# Values estimated by a neural network for materials that may not exist

With ML-DFT (r2SCAN), we obtain for hexagonal In3AuNa3Ge2 in No. 189 a universal anisotropy index of 0.255.
Calculations on cubic Cr4TaZr in No. 216 with ML-DFT (r2SCAN) yield a universal anisotropy index of 0.086.
Calculations on AcTa6B10W3 in Pmma with ML-DFT (r2SCAN) yield a universal anisotropy index of 0.199.
With ML-DFT (r2SCAN), we obtain for tetragonal CaCu2GeSe4 in No. 121 a universal anisotropy index of 1.57.
With ML-DFT (r2SCAN), we obtain for hexagonal GaNb2Ti2N3 in No. 194 a universal anisotropy index of 0.063.
Calculations on cubic Pt4RuSc5 in No. 197 with ML-DFT (r2SCAN) yield a universal anisotropy index of 0.217.
With ML-DFT (r2SCAN), we obtain for hexagonal La6Zn3Ge12Pd2Pt in No. 187 a universal anisotropy index of 0.128.
With ML-DFT (r2SCAN), we obtain for tetragonal WPtIr2Co4GaTi in No. 123 a universal anisotropy index of 0.70.
Calculations on Ba3CaGe2 in Ibam with ML-DFT (r2SCAN) yield a universal anisotropy index of 0.76.
With ML-DFT (r2SCAN), we obtain for orthorhombic Sc3Ge in No. 59 a universal anisotropy index of 0.35.
Calculations on monoclinic Pt6Y2Ca in No. 12 with ML-DFT (r2SCAN) yield a universal anisotropy index of 0.73.
With ML-DFT (r2SCAN), we obtain for tetragonal Sn2CrY6S14 in No. 84 a universal anisotropy index of 0.40.
With ML-DFT (r2SCAN), we obtain for Ba2SmWO6 in Fm-3m a universal anisotropy index of 0.91.
Calculations on orthorhombic MnF4 in No. 43 with ML-DFT (r2SCAN) yield a universal anisotropy index of 1.96.
With ML-DFT (r2SCAN), we obtain for orthorhombic ordered Hf0.5Zr0.5Rh in No. 38 a universal anisotropy index of 1.38.
With ML-DFT (r2SCAN), we obtain for hexagonal Al12BaO19 in No. 186 a universal anisotropy index of 0.061.
With ML-DFT (r2SCAN), we obtain for tetragonal PdTiLa2As2O2 in No. 115 a universal anisotropy index of 0.48.
Calculations on tetragonal Ga2YLaO6 in No. 82 with ML-DFT (r2SCAN) yield a universal anisotropy index of 0.217.
With ML-DFT (r2SCAN), we obtain for tetragonal CoTaTh2Si2 in No. 115 a universal anisotropy index of 0.74.
With ML-DFT (r2SCAN), we obtain for orthorhombic PtSnCu2 in No. 38 a universal anisotropy index of 1.12.
Calculations on Zn3Ni25Mo3Rh3 in I4/mmm with ML-DFT (r2SCAN) yield a universal anisotropy index of 0.55.
With ML-r2SCAN+rVV10, we obtain for MgSnBi2 in P4/mmm a universal anisotropy index of 4.7.
Calculations on cubic CuPd3Ba4 in No. 229 with ML-DFT (r2SCAN) yield a universal anisotropy index of 0.122.
Calculations on Y2MnCu3Ni6 in P-42m with ML-DFT (r2SCAN) yield a universal anisotropy index of 0.32.
With ML-DFT (r2SCAN), we obtain for orthorhombic Ta8MnNb3 in No. 71 a universal anisotropy index of 0.081.
Calculations on cubic MnIrRuV in No. 216 with ML-DFT (r2SCAN) yield a universal anisotropy index of 0.130.
With ML-DFT (r2SCAN), we obtain for trigonal InSn2Ge2Rh in No. 156 a universal anisotropy index of 0.78.
With ML-DFT (r2SCAN), we obtain for tetragonal CuMg2Si2O7 in No. 113 a universal anisotropy index of 1.34.
Calculations on tetragonal Ni5RuLa in No. 123 with ML-DFT (r2SCAN) yield a universal anisotropy index of 0.62.
Calculations on orthorhombic ordered Sc2Te0.5S2.5 in No. 19 with ML-DFT (r2SCAN) yield a universal anisotropy index of 0.30.
Calculations on triclinic RhAlTi2Sc2 in No. 2 with ML-DFT (r2SCAN) yield a universal anisotropy index of 0.57.
With ML-r2SCAN+rVV10, we obtain for tetragonal BiSn5Se4 in No. 87 a universal anisotropy index of 3.4.